Surrogate-model predictions

tetragonal CoPt(100) on hexagonal TiB₂(10-11) / ML-estimated r²SCAN+rVV10 / work of interfacial separation: 4.4 J/m^2
cubic PdCu₃(111) on tetragonal TaO₂(100) / ML-estimated r²SCAN+rVV10 / work of interfacial separation: 1.2 J/m^2
Mn5Si3-type Ti₅Si₃(10-11) on body-centered cubic Ta(110) / ML-estimated r²SCAN+rVV10 / work of interfacial separation: 4.2 J/m^2
P63/mmc V2AlC(0001) on Pm-3m HoRh(110) / ML-estimated r²SCAN+rVV10 / work of interfacial separation: 3.8 J/m^2